Hf2 Mn1 P1 (space group No. 11) was studied in ML-r2SCAN meta-GGA, where its E$_f$ equals -0.8 eV per atom.
Ba1 O8 V2 Zn2 (space group No. 148) was studied in ML-r2SCAN meta-GGA, where its m$_h$ equals 3.2 m_0.
P-43m Cu3VSe4(110) on F-43m NbRuSb(110) was studied in ML-r2SCAN+rVV10 with HSE06 band edges, where its valence band offset (Cu$_3$VSe$_4$ relative to NbRuSb) equals -0.5 eV.
an I4$_1$/amd Mo$_2$N (001)/F-43m InP (110) Schottky contact was studied in ML-r2SCAN+rVV10 with HSE06 band edges (remark: this method failed a lab check), where its electron barrier height equals 0.5 eV.